RbLaHgS₃ in Cmcm, #63 was studied in ML-r2SCAN+rVV10 shifted to the HSE06 gap, where its birefringence at long wavelengths equals 0.141. Within ML-r2SCAN+U+rVV10, SrMnAgPbCl₈ in P2/m, #10 is found to have a spin polarisation of current of 98 %.